Estimates, from a fitted model

# ML-estimated dielectric constant; ML-estimated band gap E_g [eV]
LiCrNb2O7 [P2/c]: 24 2.58
fluorine (F): 2.8 6.13
NbPrSnO6: 24 3.62
Fe1.945P0.0329S1.5O1.5: 13 1.09
TlPNa2O4: 11 4.31
Sr4LuB3O10: 10 5.99
Zr0.49Ti0.51PbO3: 320 3.55
PbHfSe3: 44 0.91